Machine-learning estimates, not calculations

According to ML-estimated HSE06, Ru_i in the +1 charge state in wurtzite ZnO has a kinetic barrier to long-range diffusion of 0.9 eV. According to ML-r2SCAN, Fe migration by the interstitial mechanism in HfO2 (Pca21) (polar orthorhombic, charge 0) has a migration barrier of 1.52 eV. According to ML-r2SCAN, diffusing Au interstitials carrying total charge -1 in AlAs (zinc-blende) has a long-range migration barrier of 0.69 eV. According to ML-estimated r2SCAN, the Ru interstitial in the +2 charge state in silicon has a rate-limiting migration barrier of 1.18 eV.